Neural-network predictions for possibly hypothetical materials (not calculations).

Task: estimate the ML-r²SCAN result for LiGdPdSn (space group F-43m).
Answer: CBM effective mass 0.66 m_e

Task: estimate the ML-r²SCAN result for Ag₃SiF₇ (space group P2₁3).
Answer: CBM effective mass 0.57 m_e

Task: estimate the ML-r2SCAN+rVV10 result for Ca₃Al₂Ga₄Si₆O₂₄ (space group P-1).
Answer: CBM effective mass 0.45 m_e

Q: What does ML-r²SCAN give for LiBeH3 (space group Pmm2)?
A: The CBM effective mass is 0.57 m_e.

Q: What does ML-r²SCAN give for Tb3AuO6 (space group P-1)?
A: The CBM effective mass is 1.81 m_e.

Task: estimate the ML-r2SCAN+rVV10 result for K₂LiSbSe₄ (space group I-42m).
Answer: CBM effective mass 0.64 m_e

Q: What does ML-r²SCAN give for CdZn4Se5 (space group P3m1)?
A: The CBM effective mass is 0.130 m_e.

Task: estimate the ML-r2SCAN+rVV10 result for AuInSnS₃ (space group Cmcm).
Answer: CBM effective mass 0.39 m_e

Task: estimate the ML-r2SCAN+rVV10, without spin-orbit coupling, over all directions result for BaBiI₂Br₃ (space group P-31c).
Answer: CBM effective mass 0.74 m_e

Task: estimate the ML-r2SCAN+rVV10 result for B13H18S2O4 (space group Cc).
Answer: CBM effective mass 8.7 m_e

Task: estimate the ML-r2SCAN+U result for Ba₂UCu₁₉RuO₁₆ (space group Cm).
Answer: CBM effective mass 6.7 m_e

Task: estimate the ML-r2SCAN+U result for LaPbCrNiO6 (space group Pc).
Answer: CBM effective mass 1.09 m_e

Task: estimate the ML-r2SCAN+rVV10 result for Rb₂Se₂ (space group Pbam).
Answer: CBM effective mass 0.73 m_e

Q: What does ML-r2SCAN+U+rVV10 give for MgTiF6 (space group R-3)?
A: The CBM effective mass is 28 m_e.

Q: What does ML-r2SCAN+rVV10 give for C₁₅H₁₈O₄Cu (space group P-1)?
A: The CBM effective mass is 18.6 m_e.

Q: What does ML-r²SCAN give for LiRhTiO₄ (space group Imma)?
A: The CBM effective mass is 1.13 m_e.

Q: What does ML-r²SCAN give for Mg2Sn3O8 (space group Ia-3)?
A: The CBM effective mass is 0.30 m_e.

Q: What does ML-r²SCAN give for Ti3GeO8 (space group Amm2)?
A: The CBM effective mass is 1.21 m_e.

Task: estimate the ML-r2SCAN+rVV10 result for C₁₄H₁₆N₂O₈Zn (space group P-1).
Answer: CBM effective mass 6.9 m_e

Q: What does ML-r²SCAN give for Cu₃TaTeSe₂S (space group P2₁)?
A: The CBM effective mass is 1.19 m_e.

Task: estimate the ML-r²SCAN result for Ra₃As₂O₆ (space group P-1).
Answer: CBM effective mass 1.98 m_e

Q: What does ML-r2SCAN+rVV10 give for Ac3BiSe6 (space group Cmc21)?
A: The CBM effective mass is 0.97 m_e.

Task: estimate the ML-r2SCAN+U+rVV10 result for K2MoBr6 (space group I4/m).
Answer: CBM effective mass 1.83 m_e

Task: estimate the ML-r²SCAN result for Na₄Cu₂Sn₃RhO₁₂ (space group C2).
Answer: CBM effective mass 10.7 m_e